Machine-learning estimates, not calculations

According to estimated r2SCAN+rVV10, the CoCr2O4(100) [Fd-3m]/BaTiO3(100) [P4mm] interface has a work of separation of 2.09 J/m2. At the estimated r2SCAN+rVV10 level, the TiS3(001) [P2_1/m]/CaWO4(001) [I4_1/a] interface shows a work of separation of 0.25 J/m2.